Surrogate-model predictions

When a nearest-neighbor pair of carbon at an oxygen site and boron substituting for hafnium in m-HfO2 is calculated with estimated HSE06, the binding energy evaluated at the host's own trapped hole's level is 2.65 eV.